Estimates from a network trained on simulations for possibly hypothetical materials (not simulated directly)

MgSe$_{0.5}$S$_{0.5}$/Ge$_{0.9375}$Si$_{0.0625}$ heterostructure, strained to Ge (110) | ML-HSE06 + spin-orbit coupling (remark: this method failed a lab check) | E$_{v}$(MgS$_{0.5}$Se$_{0.5}$) - E$_{v}$(Si$_{0.0625}$Ge$_{0.9375}$): -2.41 eV
InP/AlSb$_{0.25}$As$_{0.75}$ heterostructure, strained to InP (001) | ML-HSE06 + spin-orbit coupling (remark: this method failed a lab check) | E$_{v}$(InP) - E$_{v}$(AlAs$_{0.75}$Sb$_{0.25}$): -0.31 eV
Hg0.4375Cd0.5625S/InP on InP(001) | ML-HSE06 + spin-orbit coupling (remark: this method failed a lab check) | E$_{v}$(Hg$_{0.4375}$Cd$_{0.5625}$S) - E$_{v}$(InP): -0.48 eV
GaP$_{0.3125}$As$_{0.6875}$/Ga$_{0.0625}$Al$_{0.9375}$P heterostructure, strained to GaAs (110) | ML-HSE06 + spin-orbit coupling (remark: this method failed a lab check) | E$_{v}$(GaAs$_{0.6875}$P$_{0.3125}$) - E$_{v}$(Al$_{0.9375}$Ga$_{0.0625}$P): 0.79 eV
Ta/Al$_{0.6875}$In$_{0.3125}$P heterostructure, strained to GaAs (110) | ML-HSE06 + spin-orbit coupling (remark: this method failed a lab check) | E$_{v}$(Ta) - E$_{v}$(In$_{0.3125}$Al$_{0.6875}$P): 0.24 eV
GaSb$_{0.375}$As$_{0.625}$/GaAs heterostructure, strained to InAs (110) | ML-HSE06 + spin-orbit coupling (remark: this method failed a lab check) | E$_{v}$(GaAs$_{0.625}$Sb$_{0.375}$) - E$_{v}$(GaAs): 0.15 eV
Al$_{0.5625}$In$_{0.4375}$As/Al$_{0.25}$Ga$_{0.75}$As$_{0.9375}$Sb$_{0.0625}$ heterostructure, strained to InP (001) | ML-HSE06 + spin-orbit coupling (remark: this method failed a lab check) | E$_{v}$(In$_{0.4375}$Al$_{0.5625}$As) - E$_{v}$(Al$_{0.25}$Ga$_{0.75}$As$_{0.9375}$Sb$_{0.0625}$): -0.40 eV
MgS/Ga$_{0.4375}$Al$_{0.5625}$As heterostructure, strained to GaAs (001) | ML-HSE06 + spin-orbit coupling (remark: this method failed a lab check) | E$_{v}$(MgS) - E$_{v}$(Al$_{0.5625}$Ga$_{0.4375}$As): -2.31 eV
InP/Ga$_{0.6875}$In$_{0.3125}$As heterostructure, strained to In$_{0.125}$Al$_{0.8125}$Ga$_{0.0625}$As$_{0.5}$Sb$_{0.5}$ (001) | ML-HSE06 + spin-orbit coupling (remark: this method failed a lab check) | E$_{v}$(InP) - E$_{v}$(In$_{0.3125}$Ga$_{0.6875}$As): -0.51 eV
Al$_{0.4375}$In$_{0.5625}$As/Al$_{0.75}$Ga$_{0.25}$As$_{0.25}$Sb$_{0.75}$ heterostructure, strained to In$_{0.75}$Al$_{0.25}$As (001) | ML-HSE06 + spin-orbit coupling (remark: this method failed a lab check) | E$_{v}$(In$_{0.5625}$Al$_{0.4375}$As) - E$_{v}$(Al$_{0.75}$Ga$_{0.25}$As$_{0.25}$Sb$_{0.75}$): -0.45 eV
Al0.4375Ga0.5625As/GaAs0.5P0.5 on Si(001) | ML-HSE06 + spin-orbit coupling (remark: this method failed a lab check) | E$_{v}$(Al$_{0.4375}$Ga$_{0.5625}$As) - E$_{v}$(GaAs$_{0.5}$P$_{0.5}$): 0.05 eV
In$_{0.0625}$Al$_{0.6875}$Ga$_{0.25}$N/Al$_{0.6875}$In$_{0.3125}$N heterostructure, strained to In$_{0.0625}$Ga$_{0.9375}$N (0001) | ML-HSE06 + spin-orbit coupling (remark: this method failed a lab check) | E$_{v}$(In$_{0.0625}$Al$_{0.6875}$Ga$_{0.25}$N) - E$_{v}$(In$_{0.3125}$Al$_{0.6875}$N): -0.30 eV
Zn0.25Mg0.75S0.4375Te0.5625/Zn0.75Mg0.25Se on GaAs(001) | ML-HSE06 + spin-orbit coupling (remark: this method failed a lab check) | E$_{v}$(Zn$_{0.25}$Mg$_{0.75}$S$_{0.4375}$Te$_{0.5625}$) - E$_{v}$(Zn$_{0.75}$Mg$_{0.25}$Se): 0.63 eV
In$_{0.5625}$Al$_{0.1875}$Ga$_{0.25}$P/Al$_{0.625}$Ga$_{0.375}$As$_{0.8125}$P$_{0.1875}$ heterostructure, strained to GaAs (001) | ML-HSE06 + spin-orbit coupling (remark: this method failed a lab check) | E$_{v}$(In$_{0.5625}$Al$_{0.1875}$Ga$_{0.25}$P) - E$_{v}$(Al$_{0.625}$Ga$_{0.375}$As$_{0.8125}$P$_{0.1875}$): -0.16 eV
Ga$_{0.0625}$Al$_{0.9375}$As/Al$_{0.5625}$Ga$_{0.4375}$As$_{0.25}$Sb$_{0.75}$ heterostructure, strained to GaAs (110) | ML-HSE06 + spin-orbit coupling (remark: this method failed a lab check) | E$_{v}$(Al$_{0.9375}$Ga$_{0.0625}$As) - E$_{v}$(Al$_{0.5625}$Ga$_{0.4375}$As$_{0.25}$Sb$_{0.75}$): -1.27 eV
AlSb$_{0.875}$As$_{0.125}$/Al$_{0.375}$In$_{0.625}$As heterostructure, strained to InP$_{0.9375}$Sb$_{0.0625}$ (001) | ML-HSE06 + spin-orbit coupling (remark: this method failed a lab check) | E$_{v}$(AlAs$_{0.125}$Sb$_{0.875}$) - E$_{v}$(In$_{0.625}$Al$_{0.375}$As): 0.51 eV
In0.9375Ga0.0625As/In0.3125Al0.6875As on In0.5625Al0.4375P(001) | ML-HSE06 + spin-orbit coupling (remark: this method failed a lab check) | E$_{v}$(In$_{0.9375}$Ga$_{0.0625}$As) - E$_{v}$(In$_{0.3125}$Al$_{0.6875}$As): 0.56 eV
Ga$_{0.5}$In$_{0.5}$As/Al$_{0.125}$In$_{0.875}$P heterostructure, strained to GaAs$_{0.125}$Sb$_{0.875}$ (001) | ML-HSE06 + spin-orbit coupling (remark: this method failed a lab check) | E$_{v}$(In$_{0.5}$Ga$_{0.5}$As) - E$_{v}$(In$_{0.875}$Al$_{0.125}$P): 0.41 eV
In$_{0.1875}$Al$_{0.6875}$Ga$_{0.125}$As$_{0.5}$Sb$_{0.5}$/Ga$_{0.625}$In$_{0.375}$As heterostructure, strained to InP (110) | ML-HSE06 + spin-orbit coupling (remark: this method failed a lab check) | E$_{v}$(In$_{0.1875}$Al$_{0.6875}$Ga$_{0.125}$As$_{0.5}$Sb$_{0.5}$) - E$_{v}$(In$_{0.375}$Ga$_{0.625}$As): 0.14 eV
Cd$_{0.5}$Zn$_{0.5}$Se/Al$_{0.5}$Ga$_{0.5}$As$_{0.4375}$Sb$_{0.5625}$ heterostructure, strained to InP (001) | ML-HSE06 + spin-orbit coupling (remark: this method failed a lab check) | E$_{v}$(Zn$_{0.5}$Cd$_{0.5}$Se) - E$_{v}$(Al$_{0.5}$Ga$_{0.5}$As$_{0.4375}$Sb$_{0.5625}$): -1.16 eV
GaSb$_{0.0625}$As$_{0.9375}$/In$_{0.5}$Al$_{0.5}$As$_{0.125}$P$_{0.875}$ heterostructure, strained to GaAs (110) | ML-HSE06 + spin-orbit coupling (remark: this method failed a lab check) | E$_{v}$(GaAs$_{0.9375}$Sb$_{0.0625}$) - E$_{v}$(In$_{0.5}$Al$_{0.5}$As$_{0.125}$P$_{0.875}$): 0.76 eV
Al$_{0.625}$In$_{0.375}$As/In$_{0.125}$Al$_{0.875}$As$_{0.4375}$Sb$_{0.5625}$ heterostructure, strained to InP (001) | ML-HSE06 + spin-orbit coupling (remark: this method failed a lab check) | E$_{v}$(In$_{0.375}$Al$_{0.625}$As) - E$_{v}$(In$_{0.125}$Al$_{0.875}$As$_{0.4375}$Sb$_{0.5625}$): -0.45 eV
GaSb$_{0.375}$As$_{0.625}$/Al$_{0.625}$Ga$_{0.375}$As$_{0.125}$Sb$_{0.875}$ heterostructure, strained to InP (110) | ML-HSE06 + spin-orbit coupling (remark: this method failed a lab check) | E$_{v}$(GaAs$_{0.625}$Sb$_{0.375}$) - E$_{v}$(Al$_{0.625}$Ga$_{0.375}$As$_{0.125}$Sb$_{0.875}$): -0.17 eV
Ga$_{0.5}$In$_{0.5}$P/Si$_{0.875}$Ge$_{0.03125}$Sn$_{0.09375}$ heterostructure, strained to GaAs (110) | ML-HSE06 + spin-orbit coupling (remark: this method failed a lab check) | E$_{v}$(In$_{0.5}$Ga$_{0.5}$P) - E$_{v}$(Si$_{0.875}$Ge$_{0.03125}$Sn$_{0.09375}$): -0.51 eV